Mg3K2SiP4's room-temperature ML-estimated Hill shear modulus is 9.3 GPa.

Summary
Sr0.05Ca0.95CO3
ML-estimated shear modulus: 31.2 gigapascals

Mg2Si0.79Ge0.006Sn0.194Sb0.01 exhibits an ML-estimated shear modulus μ of 40.6 GPa.